Estimated by a model fitted to DFT

Crystal & Method & Remark & Work of separation [J/m²] \\
\hline
Pm-3m HoMg(100) on Fm-3m LaP(100) & ML-estimated r²SCAN+rVV10 & this method failed a lab check: work of separation & 1.69 \\
cubic HoTe(100)/monoclinic TiO(20$\bar{1}$) junction & ML-estimated r²SCAN+rVV10 & - & 1.42 \\